Estimates, from a fitted model

# ML-estimated bandgap [eV]; ML-estimated total thermal conductivity [W/(m K)]; ML-estimated Debye temperature θ_D [kelvin]
RbB<sub>0.92</sub>As<sub>0.08</sub>S<sub>3</sub> = 2.77, 1.1, 200
AgCdAsSe3 = 1.57, 0.42, 170
Rb<sub>3</sub>Ta<sub>2</sub>InS<sub>11</sub> = 2.23, 0.78, 180
Co<sub>0.9</sub>Cd<sub>0.1</sub>Cl<sub>2</sub> = 3.75, 2.2, 210
AgBaBrSe = 2.32, 0.58, 180
Ba<sub>1.724</sub>H<sub>2.447</sub>Cl<sub>0.3</sub>F<sub>0.7</sub> = 3.33, 1.9, 260
LiSr<sub>3</sub>SbO<sub>6</sub> = 4.50, 1.7, 420
BaSc2S4 = 2.37, 2.0, 340